Estimates for ideal, clean interfaces

We ran surrogate r2SCAN+rVV10 on the cubic gallium arsenide (111)B/trigonal MgO2H2(0001) interface and found that its work of separation is 0.52 J/m².
When the orthorhombic Ba2ZnAs2(110)/rhombohedral KLaTe2(0001) interface is calculated with surrogate r2SCAN+rVV10, the work of separation is 0.63 J/m².
We ran surrogate r2SCAN+rVV10 on the cubic zinc sulfide (110)/orthorhombic SrCaSn(100) interface and found that its work of separation is 0.89 J/m².
We ran surrogate r2SCAN+rVV10 on the hexagonal SrPd5(0001)/hexagonal niobium gallium carbide (0001) interface and found that its work of separation is 5.28 J/m².
We ran surrogate r2SCAN+rVV10 on the hexagonal SrIn2P2(0001)/orthorhombic V2MoO8(010) interface and found that its work of separation is 1.8 J/m².
When Sn(100) on MgWO4(010) (wolframite structure) is calculated with surrogate r2SCAN+rVV10 (remark: this method failed a lab check: a work of adhesion's change between two substrates), the work of separation is 0.37 J/m².
We ran surrogate r2SCAN+rVV10 on the tetragonal Mo3B2(110)/hexagonal molybdenum disulfide (0001) interface (remark: this method failed a lab check: work of separation) and found that its work of separation is 1.67 J/m².
We ran surrogate r2SCAN+rVV10 on P63/m Nb3Se4(10-10) on P-1 Mg2V2O7(001) (remark: this method failed a lab check: work of separation) and found that its work of separation is 1.12 J/m².
When P21/c Pd7Se2(001) on P6/mmm YCu5(10-10) is calculated with surrogate r2SCAN+rVV10, the work of separation is 3.28 J/m².
When the orthorhombic phosphorus pentoxide (100)/polar orthorhombic zirconia(100) interface is calculated with surrogate r2SCAN+rVV10, the work of separation is 0.86 J/m².
When P63/mmc Hf(10-10) on C2/c Cu6Sn5(100) is calculated with surrogate r2SCAN+rVV10, the work of separation is 3 J/m².
When the B2 NdHg(100)/cubic perovskite potassium magnesium hydride (110) interface is calculated with surrogate r2SCAN+rVV10 (remark: this method failed a lab check: work of separation), the work of separation is 1.21 J/m².
We ran surrogate r2SCAN+rVV10 on the tetragonal silver gallium selenide (101)/tetragonal KGa3(112) interface and found that its work of separation is 0.83 J/m².
We ran surrogate r2SCAN+rVV10 on the body-centered cubic lithium(110)/NiAs-type rhodium monotelluride (10-11) interface and found that its work of separation is 1.92 J/m².
We ran surrogate r2SCAN+rVV10 on the rhombohedral trinickel diselenide (10-11)/tetragonal silver gallium selenide (101) interface (remark: this method failed a lab check: work of separation) and found that its work of separation is 0.6 J/m².
We ran surrogate r2SCAN+rVV10 on the B2 NdHg(110)/trigonal silica(10-10) interface (remark: this method failed a lab check: work of separation) and found that its work of separation is 2.84 J/m².
When the trigonal calcium iodide (0001)/rhombohedral KHoS2(0001) interface is calculated with surrogate r2SCAN+rVV10, the work of separation is 0.14 J/m².
We ran surrogate r2SCAN+rVV10 on the L12 NbRh3(111)/monoclinic CaGa4O7(100) interface (remark: this method failed a lab check: work of separation) and found that its work of separation is 2.5 J/m².
When Pbam Bi2Al4O9(010) on Fm-3m Mg2Si(110) is calculated with surrogate r2SCAN+rVV10, the work of separation is 0.68 J/m².
When the face-centered cubic rhodium(111)/tetragonal zinc fluoride (101) interface is calculated with surrogate r2SCAN+rVV10 (remark: this method failed a lab check: work of separation), the work of separation is 0.99 J/m².
When the orthorhombic strontium metavanadate (100)/cubic lead sulfide (111) interface is calculated with surrogate r2SCAN+rVV10, the work of separation is 0.34 J/m².
We ran surrogate r2SCAN+rVV10 on Ir(001) on PtSi(210) (MnP structure) (remark: this method has passed no lab check, and failed one on pairs that react) and found that its work of separation is 3.85 J/m².
We ran surrogate r2SCAN+rVV10 on Fm-3m Cu(111) on I4/mmm SrGa4(103) and found that its work of separation is 2.19 J/m².
We ran surrogate r2SCAN+rVV10 on the orthorhombic molybdenum trioxide (100)/tetragonal Th2N2Te(102) interface and found that its work of separation is 1.07 J/m².